# Predictions of a model fitted to DFT for real and hypothetical materials (not simulated directly)

ML-r2SCAN run on Cr3NiAs4 [Pm] finished: plasma frequency = 2.40 eV
ML-PBEsol run on (210)-oriented Ni6PtSb surface [Fm-3m] finished: WF = 4.72 eV
ML-r2SCAN run on RuAl5 [P6322], (21-30) surface finished: WF = 4.24 eV
ML-r2SCAN run on (100)-oriented MoFeBe4 surface [F-43m] finished: surface energy σ = 3.07 J m-2
ML-r2SCAN+rVV10 run on K6Dy2H5NCl4 [P-1] finished: enthalpy of formation = -1.33 eV per atom
ML-r2SCAN run on ScIn3Sn3GePd4 [P21/m] finished: estimated bandgap energy = 0.00 eV
ML-r2SCAN run on a-Al2O3 with a Sb3Zr overlayer, with 2 O/nm² at the interface (remark: a learned potential made the glass) finished: work of adhesion W_ad for rigid separation = 1.47 J m-2
ML-HSE06 run on LaGePd6F16 [Cm] finished: estimated bandgap energy = 1.13 eV
ML-r2SCAN run on a-ZrO2 with a crystalline VYN2 overlayer (remark: a learned potential made the glass; this method failed a lab check) finished: EWF = 3.58 eV
ML-r2SCAN+rVV10 with HSE06 band edges run on hexagonal InN(11-20) covered by cubic RbF(100) finished: VBO (RbF relative to InN) = -4.36 eV
ML-r2SCAN with HSE06 band edges run on CdGaPS [R3m], indium dopant on a cadmium site (remark: further charges may be stable) finished: charge-state transition level (+/0) referenced to the VBM = 2.12 eV
ML-r2SCAN run on (110)-oriented Ca3Ni5 surface [Cmmm] finished: WF = 2.73 eV
ML-r2SCAN+rVV10 run on (001)-oriented RbLaNb2O7 surface [Amm2] finished: surface energy σ = 0.38 J m-2
ML-r2SCAN run on a-SiO2/(Gd,Sn)O_x/a-HfO2 (Gd:Sn = 50:50 in the interlayer) (remark: a learned potential made the glass; this method failed a lab check; the HfO2 is largely crystalline) finished: gate threshold voltage shift = -0.231 V
ML-r2SCAN+rVV10 run on (101)-oriented Ca2Al2O5 surface [Pmna], from the bulk band edges finished: ionization potential = 5.09 eV
ML-r2SCAN run on KGd3O2NI3 [Fmmm] finished: optical permittivity ε_opt = 4.38
ML-HSE06 run on WSeS [P-6m2], hydrogen interstitial (remark: further charges may be stable) finished: charge-state transition level (+/0) referenced to the VBM = 1.12 eV
an ML model of the study of a defect (r2SCAN+rVV10, against HSE06's band edges) run on Cu2ReI4 [P-3m1], hydrogen interstitial (remark: further charges may be stable) finished: defect formation energy (DFE) with E_F at the center of the band gap, under defect-favoring growth conditions = 1.44 eV
ML-r2SCAN+U, with HSE06's ε∞ run on CaNiScTaO6 [R3] finished: static relative permittivity = 19.1
ML-r2SCAN+rVV10 run on (0001)-oriented LaHCl2 surface [P63/mmc] finished: surface energy σ = 0.11 J m-2
ML-r2SCAN run on (001)-oriented BaTi3SiN2 surface [P4/nmm] finished: WF = 1.93 eV
ML-HSE06 run on As–Sb–Se glass (47 at.% As, 15 at.% Sb and 38 at.% Se) (remark: a learned potential made the glass) finished: estimated electronic gap not counting tail states = 1.80 eV
ML-r2SCAN run on Zr2Fe2Ru2GaAl [P-4m2] finished: enthalpy of formation = -0.41 eV per atom
ML-r2SCAN run on ZrPd2Ni [Fm-3m] finished: plasma frequency = 3.51 eV